# Approximate values from a learned model for possibly hypothetical materials

ML-r²SCAN gives a NbPtSi/zinc selenide (001) Schottky junction an interfacial energy σ of 1.38 J/m2.
ML-r2SCAN+rVV10 gives cesium silver neptunium telluride (Cs2AgNp2Te6) (No. 122) an estimated band gap Eg of 0.00 eV.
ML-r²SCAN predicts that amorphous Zn67W12In11N10 oxide (remark: a learned potential made the glass) has an εs of 14.4.
ML-r2SCAN+rVV10 with HSE06 band edges predicts that a hexagonal AuSn(0001) contact to cubic calcium oxide (100) (remark: this method failed a lab check) has a ΦBn of 2.60 eV.
ML-r²SCAN gives cesium strontium plutonium oxide (Cs2SrPuO6) (No. 225) (remark: without LO-TO splitting) a highest optical phonon frequency at Γ of 715 cm-1.
ML-r²SCAN gives copper magnesium gallium selenide (CuMg2GaSe4) (No. 121) an electronic part of the relative permittivity (εel) of 6.11.
ML-r2SCAN+rVV10 predicts that the (O_Se + Se_O) defect complex in W2SeO3 (No. 187) (charge: 0) has a formation energy of a close antisite pair of 0.44 eV.
ML-r²SCAN gives zirconia with a crystalline IrNb metal gate, interfacial oxygen 4.5 nm⁻² (remark: a learned potential made the glass; this method failed a lab check) a gate electrode EWF of 4.30 eV.